compound; space group; system; method; remark; result
monolayer SnS on Ta2Se; -; -; ML-r2SCAN+rVV10 with HSE06 band edges; this method failed a lab check; electron injection barrier 0.86 eV
hafnium titanium tungsten nitride (HfTi3W4N12); P212121; -; ML-r2SCAN; -; E_f -1.02 eV/atom
TaCo2Ga on InP(110); -; -; ML-r2SCAN with HSE06 band edges; this method failed a lab check; electron injection barrier 0.21 eV
SiTeF2(010) slab; Pna21; -; ML-r2SCAN; -; valence band maximum below the vacuum level 6.81 eV
lithium phosphide (Li3P); P63/mmc; -; ML-r2SCAN+rVV10; -; isotope-pure κph at room temperature, averaged over directions (BTE, r2SCAN) 3.9 W m-1 K-1
two-layer CrAgP2Se6; -; -; ML-r2SCAN+rVV10; this method failed a lab check; W_sep 0.262 J/m^2
LiSi2As3O12; R-3c; -; ML-r2SCAN+rVV10; -; predicted Eg 4.31 eV
ScGa2Al3; C2/c; -; ML-r2SCAN; -; intrinsic resistivity at 300 K 16.2 micro-ohm cm
In2LiS3Br(10-17) slab; R-3m; -; ML-r2SCAN; -; valence band maximum below the vacuum level 6.46 eV
bismuth (0001)/Al-ended γ-LiAlO2-type lithium aluminate (101); -; -; ML-r2SCAN+rVV10; this method failed a lab check; ideal work of separation 0.38 J/m^2
bismuth (0001)/rhombohedral perovskite-type lanthanum aluminate (10−14); -; -; ML-r2SCAN+rVV10; this method failed a lab check; ideal work of separation 0.39 J/m^2
Co; Fd-3m; dilute Pd solute; ML-r2SCAN; -; solution energy relative to the elemental solute 0.48 eV